Rough figures, taken from calculations and perturbed at random

formula; space group; system; theory; migration enthalpy (along [1 0 1]) [eV]
HfO2; P21/c; mobile interstitial Ti with charge +4, monoclinic; approximate r2SCAN; 2.68